Estimated by a model fitted to DFT

compound	space group	system	functional	binding energy (positive if they attract) (between neutral defects) [eV]
HfO2	Pca21, no. 29	Si-for-Hf substitution complexed with a Be-for-Hf substitution	ML-estimated hybrid DFT (HSE06)	1.35